a-Ge$_{0.15}$Sb$_{0.2}$Se$_{0.45}$S$_{0.2}$ was studied in ML-r2SCAN+D3 (remark: a learned potential made the glass), where its formation energy equals -0.20 eV/atom.
Within ML-PBEsol, Co3B2 (P4/mbm) is found to have a resistivity at 300 K of 30.1 μΩ cm.
orthorhombic Al$_2$SiO$_5$ (Pnnm, No. 58) was studied in ML-r2SCAN, where its energy of formation equals -3.19 eV per atom.
As migration by the interstitial mechanism in HfCoAs (Pnma) (path: the easiest) was studied in ML-r2SCAN on a learned potential's paths, where its migration barrier equals 1.10 eV.
Within ML-r2SCAN, a-Zr$_{0.4}$Hf$_{0.34}$Y$_{0.26}$O$_{1.87}$ (remark: a learned potential made the glass) is found to have a static dielectric constant of 21.3.
monoclinic FTi$_6$Ge$_4$O$_4$ (P2$_1$/m, No. 11) was studied in ML-r2SCAN, where its estimated band gap equals 0.00 eV.
Within ML-PBEsol, monoclinic Mg$_2$TiV$_3$ (Pm, No. 6) is found to have a bulk modulus of 88 GPa.
the a-Al$_2$O$_3$/Mo$_3$Si interface was studied in ML-r2SCAN (remark: a learned potential made the glass; this method failed a lab check), where its effective work function equals 4.03 eV.
TaB2 on Si(001), with segregated H was studied in ML-r2SCAN, where its interface energy equals 1.38 J/m².
Within ML-r2SCAN, triclinic CuTcO$_4$Cl (P$\bar{1}$, No. 2) is found to have a hole mass of 8.9 m_e.
Within ML-r2SCAN, Ag2HgSiS4 (P21) is found to have an electronic permittivity of 6.67.
Within ML-r2SCAN, Zr$_{0.83}$Al$_{0.17}$ amorphous alloy (remark: a learned potential made the glass; the modulus is about 15% above a fully relaxed glass's) is found to have a Young's modulus of 79 GPa.